A fitted model's guesses for materials that may not exist.

With ML-r2SCAN, we obtain for SrMg₃Zn [P2₁/m] a formation energy of -0.08 eV atom⁻¹.
Calculations on Sn₂Si [Pmma] with ML-r2SCAN yield a modulus of rigidity (G) of 34.6 GPa.
With ML-HSEsol, we obtain for MgSb₂Te₄ [I4̄] (remark: without LO-TO splitting) a top zone-centre optical mode of 234 1/cm.
With ML-r2SCAN, we obtain for the (112) surface plane of Ba₃Tb₂O₅Cl₂ [I4/mmm] (from the bulk band edges) (remark: 4f levels left out) an IP of 3.86 eV.
Calculations on amorphous SiO2/HfO2 with an oxide layer of Po, at 10.9×10¹⁴ cations/cm² with ML-r2SCAN (remark: a learned potential made the glass; this method failed a lab check; the HfO2 is largely crystalline) yield a V_t shift of -0.844 V.
With ML-HSE06, we obtain for Sn on S's site in CsTmS2 [R-3m] (remark: further charges may be stable; 4f levels left out) an acceptor level (-/0) above E_v of 2.17 eV.
Calculations on the (100) surface plane of Ti₉In₃GaCu₄ [C2/m] with ML-r2SCAN yield an electron work function of 4.15 eV.
With ML-r2SCAN with HSE06's shift, we obtain for Ge₃₃Te₃₁Se₃₂S₄ glass (remark: a learned potential made the glass; this method failed a lab check) an estimated E_Tauc of 0.87 eV.